Surrogate-model predictions

ML-estimated HSE06 run on θ-Al2O3 (space group C2/m), Re_Al substitution next to a Cl_i interstitial finished: reaction energy gain for Re_Al(0) + Cl_i(-1) → Re_Al–Cl_i(-1) = 0.94 eV
estimated HSE06 run on silicon, complex of Sn occupying one Si site and an extra Mn atom between lattice sites at nearest-neighbour separation (remark: shallow levels aren't counted) finished: transition level above valence band (+1/0) = 1.03 eV
ML-estimated HSE06 run on 3C-GaP, single W atom replacing Ga with one O atom in place of a host P atom as its nearest neighbour (remark: shallow levels aren't counted) finished: thermodynamic 0/-1 level above the valence band = 1.85 eV
ML-HSE06 run on HfZrO4 (space group Pc), In on the Zr site beside an As_Hf substitution, an ordered alloy finished: complex binding energy, As_Hf(-3) + In_Zr(-1) → As_Hf–In_Zr(-4) = -0.15 eV
estimated r2SCAN run on SiO2 (space group P3221), migration of interstitial bromine, α-quartz, charge -1 finished: migration energy = 0.25 eV
ML-HSE06 run on monoclinic HfO2 (space group P21/c), interstitial Be atom and substitutional Mg on the Hf site on neighbouring sites (remark: shallow levels aren't counted) finished: charge transition level (+2/0) below the conduction band minimum = 5.02 eV
ML-estimated HSE06 run on bulk hexagonal BN, La_B substitutional defect next to the As-on-N substitution finished: binding energy (Fermi level at the valence band's top) = 1.86 eV
ML-estimated HSE06 run on 4H-SiC, Au on C's site next to O on C's site (remark: shallow levels aren't counted) finished: +1/0 charge-state transition energy above the VBM = 1.63 eV